Estimates, from a fitted model

For each compound: ML-estimated Debye temperature [K]; ML-estimated bulk modulus [gigapascals]; ML-estimated formation energy [eV/atom]
Os2As | 330, 270, 0.05
Ni0.2Fe2.44GeTe2 | 220, 46, -0.18
V2N3 | 680, 220, -0.81
LuSnPd | 250, 110, -0.93
Na15Sr6Li4O22 | 440, 63, -1.84
C5H8O2WBr4 | 180, 10, -0.35
V5Bi16Te6Se4 | 150, 44, -0.28
Ga5As3 | 290, 58, -0.27
Cs5SnP3 | 130, 17, -0.54
Na3Sr2Fe4P5 | 320, 52, -0.70
hexagonal SrNbS2 (P6_3/mmc) | 360, 90, -1.59
Gd3Si2 | 270, 65, -0.80
EuIr2Ge2 | 230, 110, -0.76
HoFeTe4 | 180, 37, -0.69
LaIrVO | 260, 140, -1.69
Mo0.7Nb0.3 | 400, 240, -0.07